Surrogate-model predictions

Compound & Symmetry & Case & Theory & Remark & Result \\
\hline
monoclinic HfO2 & P21/c & (Te_O + Re_Hf) complex & surrogate DFT-HSE06 & shallow levels aren't counted & trap level Et − Ev (3+/2+) 2.01 eV \\
zincite (OZn) & - & (Co_i + Li_Zn) complex & ML-DFT-HSE06 & shallow levels aren't counted & trap level Et − Ev (1+/0) 1.97 eV \\
4H-CSi & - & (H_i + Fe_Si) complex & estimated DFT-HSE06 & shallow levels aren't counted & trap level Et − Ev (1-/2-) 2.83 eV \\
O4SiZr & I41/amd & (Zn_Si + N_O) complex & ML-DFT-HSE06 & shallow levels aren't counted & trap level Et − Ev (5+/4+) 0.15 eV \\
cubic GaP & - & (V_Ga + Li_Ga) complex & estimated DFT-HSE06 & shallow levels aren't counted & trap level Et − Ev (3-/4-) 1.51 eV \\
c-In2O3 & - & (V_O + Re_In) complex & ML-DFT-HSE06 & shallow levels aren't counted & trap level Et − Ev (3+/2+) 1.9 eV \\
α-Al2O3 & - & (N_i + Be_Al) complex & ML-estimated DFT-HSE06 & shallow levels aren't counted & trap level Et − Ev (0/1-) 3.63 eV \\
beta-Ga2O3 & C2/m & (V_Ga + Mo_Ga) complex & ML-DFT-HSE06 & shallow levels aren't counted & trap level Et − Ev (0/1-) 2.72 eV \\
C & Fd-3m & Mg on C's site next to interstitial Co & ML-estimated DFT-HSE06 & shallow levels aren't counted & trap level Et − Ev (1+/0) 1.6 eV \\
wurtzite GaN & - & (Zr_Ga + Ge_Ga) complex & surrogate DFT-HSE06 & shallow levels aren't counted & trap level Et − Ev (2+/1+) 3.16 eV \\
monoclinic ZrO2 & P21/c & Sc on Zr's site next to interstitial vanadium (V, which isn't a vacancy) & ML-estimated DFT-HSE06 & shallow levels aren't counted & trap level Et − Ev (3+/2+) 0.06 eV \\
wurtzite AlN & P63mc & As on Al's site next to Cd on Al's site & ML-DFT-HSE06 & shallow levels aren't counted & trap level Et − Ev (1-/3-) 5.43 eV \\